Calculated results with some random noise added

## zinc-blende GaAs, N on As's site next to Si on As's site
approximate HSE06 results
charge-conserving binding energy for N_As(0) + Si_As(-1) → N_As–Si_As(-1): 0.14 eV

## θ-Al2O3, interstitial As atoms with charge -1
approximate HSE06 results
diffusion barrier (along [0 1 0]): 0.4 eV

## 4H-SiC, 1NN complex of the P_Si substitutional defect with F at a site normally held by C
approximate HSE06 results
CBM-referenced depth of ε(+1/0): 0.99 eV

## ZrSiO4, Cu interstitial [+1], zircon-type
approximate HSE06 results
rate-limiting migration barrier (along [0 0 1]): 0.39 eV

## Hf0.5Zr0.5O2 in hafnia's polar orthorhombic form, with Hf and Zr in alternate (001) planes, +2 state of Pd_int
approximate HSE06 results
migration barrier (along [1 0 0]): 2.13 eV

## β-Ga2O3 (C2/m), nearest-neighbour configuration of S on the O sublattice and the S-on-O substitution
approximate HSE06 results
remark: S_O–S_O(+4) may not be converged; the host may rearrange around S_O–S_O(+4)
fixed-charge binding energy (q = +4): -0.49 eV

## monoclinic HfO2, H_i interstitial beside the oxygen vacancy
approximate HSE06 results
remark: the atom fills the vacancy
transition level above valence band (+3/+1): 2.4 eV

## ordered zinc-blende Si0.5Ge0.5, interstitial vanadium diffusion, charge state +2, unpaired electrons: 3
approximate r²SCAN results
migration barrier for 3D percolation: 1.49 eV

## GaP (F-43m), mobile interstitial Ag with charge +1, zinc-blende
approximate r2SCAN results
long-range migration barrier (in all three dimensions): 0.4 eV

## monoclinic ZrO2, Ca on Zr's site next to Ti on Zr's site
approximate HSE06 results
remark: the host may rearrange around Ca_Zr–Ti_Zr(+1); a lower state of Ca_Zr–Ti_Zr(+1) may be missing; the host may rearrange around Ca_Zr–Ti_Zr(0)
transition level above valence band (+1/0): 0.61 eV

## wurtzite GaN (P63mc), nearest-neighbor pair of a N interstitial and Al in place of one Ga atom
approximate HSE06 results
energy of the +3/+2 transition below the conduction band bottom: 2.93 eV

## wurtzite AlN (P63mc), H interstitial beside Zn on the Al site
approximate HSE06 results
ε(+1/0) above the valence band maximum: 0.28 eV

## zinc-blende InP, S-on-P substitution paired with the P monovacancy at nearest-neighbour distance
approximate HSE06 results
binding energy for E_F pinned at the valence band's top: -1.02 eV

## hafnon (HfSiO4), complex of a Ti_Hf substitution and a vacancy on the oxygen site
approximate HSE06 results
complex binding energy for total charge -1: 0.29 eV

## silicon, substitutional S on the Si sublattice beside a C_Si substitution
approximate HSE06 results
binding energy (positive if they attract) (Fermi level at the valence band's top): 0.4 eV

## beta-Si3N4, Ti on Si's site next to interstitial H
approximate HSE06 results
charge transition level (+1/0) below the conduction band minimum: 3.37 eV

## cuprite Cu2O, H_i interstitial
approximate HSE06 results
transition level above valence band (+1/0): 0.63 eV

## cubic diamond (C), Be atom occupying a C site beside substitutional Be on the C sublattice
approximate HSE06 results
E_B (neutral): 3.5 eV

## germanium, interstitial P atoms with charge +1
approximate HSE06 results
migration barrier (in all three dimensions): 0.47 eV

## wurtzite ZnO, Cu_Zn-Li_i pair
approximate HSE06 results
charge-neutral pair binding energy: 1.02 eV

## rutile TiO2 (P42/mnm), Al-on-Ti substitution in the first coordination shell of a single Nb atom replacing Ti
approximate HSE06 results
remark: sensitive to the host's soft mode
ε(0/-1) above the valence band maximum: 3.37 eV

## AlAs, B_i carrying total charge -1, zinc-blende
approximate r2SCAN results
rate-limiting migration barrier (in all three dimensions): 0.18 eV

## bixbyite In2O3, Si in place of one In atom beside Ga substituting for In
approximate HSE06 results
+2/+1 charge-state transition energy above the VBM: 0.25 eV

## 2H-MoS2 (P63/mmc), Ti_Mo substitutional defect in the first coordination shell of substitutional O on the S site
approximate HSE06 results
complex binding energy, O_S(0) + Ti_Mo(-1) → O_S–Ti_Mo(-1): -0.2 eV

## zinc-blende BAs, arsenic replacing a boron atom next to silicon substituting for boron
approximate HSE06 results
fixed-charge binding energy for As_B(0) + Si_B(+1) + e⁻ → As_B–Si_B(0): 0.62 eV

## α-quartz SiO2, complex of a Zr atom occupying a Si site and a Na atom at an interstitial site
approximate HSE06 results
neutral binding energy: 1.11 eV

## CaF2, Al_i in the +1 charge state, fluorite-type
approximate r2SCAN results
diffusion barrier (in all three dimensions): 1.17 eV

## hexagonal La2O3, Ca_La + V_La complex with charge -4
approximate HSE06 results
remark: The guest and the vacancy have formal charges of one sign, so they may repel, and be kept together only by the definition
activation energy for migration (within the (0 0 1) plane): 1.65 eV

## tetragonal SrTiO3 (I4/mcm), one Mg atom in place of a host Ti atom and the V_Sr defect side by side
approximate HSE06 results
remark: sensitive to the host's soft mode; the perfect host can distort, which the reference lacks; Mg_Ti–v_Sr(-4) may not be converged
fixed-charge binding energy for Mg_Ti(-2) + v_Sr(-2) → Mg_Ti–v_Sr(-4): -0.73 eV

## ZnSe, Cl substituting Se and migrating via a Se vacancy in the +1 charge state, zinc-blende
approximate r2SCAN results
migration energy (in all three dimensions): 2.05 eV

## rock-salt MgO, nearest-neighbor pair of Sc in place of one Mg atom and Sc substituting for Mg
approximate HSE06 results
E_C − ε(+1/0): 0.5 eV